Surrogate-model predictions

Within ML-estimated HSE, iron diffusing interstitially in θ-Al₂O₃ (neutral) is found to have a migration barrier of 0.19 eV. Within ML-r²SCAN, the ruthenium–vacancy pair moving on the nitrogen sublattice in WC-type TaN is found to have a migration barrier of 4.9 eV. The sulfur–vacancy pair moving on the silicon sublattice in 3C-SiC (+2 charge state) was studied in surrogate r²SCAN, where its migration barrier equals 6.18 eV. Cobalt diffusing interstitially in zinc-blende CdTe (+2 charge state) was studied in ML-predicted r²SCAN, where its migration barrier equals 0.47 eV. Within ML-predicted r²SCAN, the beryllium–vacancy pair moving on the silicon sublattice in C54 TiSi₂ is found to have a migration barrier of 0.91 eV. The indium–vacancy pair moving on the zinc sublattice in zinc-blende ZnSe (-1 charge state) was studied in ML-r²SCAN, where its migration barrier equals 1.58 eV. The chlorine–vacancy pair moving on the nitrogen sublattice in hexagonal BN (+1 charge state) was studied in ML-predicted HSE, where its migration barrier equals 5.94 eV. Within ML-HSE, molybdenum diffusing interstitially in fluorite-type CaF₂ (+2 charge state) is found to have a migration barrier of 1.82 eV. Within surrogate r²SCAN, aluminum diffusing interstitially in β-Ga₂O₃ (+1 charge state) is found to have a migration barrier of 1.19 eV. Tungsten diffusing interstitially in tetragonal ZrO₂ (neutral) was studied in estimated r²SCAN, where its migration barrier equals 1.84 eV. Tungsten diffusing interstitially in diamond-cubic Si (neutral) was studied in estimated r²SCAN, where its migration barrier equals 1.97 eV. Tellurium diffusing interstitially in diamond-cubic Ge (neutral) was studied in ML-r²SCAN, where its migration barrier equals 1.22 eV.